# Output of a DFT surrogate for materials that may not exist

formula, space group, case, method, result
Sr4CoRe2O12, R-3m, at T = 300 K, ML-r2SCAN+U, tunnelling percent of conductivity 18
Nd6YGa, P4/mmm, -, ML-r²SCAN, mean sound speed 2.0 km/s
Nd3VO7, Pnma, -, ML-r2SCAN shifted to the HSE06 gap, direct absorption at 589 nm 0 per μm
PtAu3Al2, Cmcm, -, ML-r²SCAN, states at the Fermi level 0.27 per eV per atom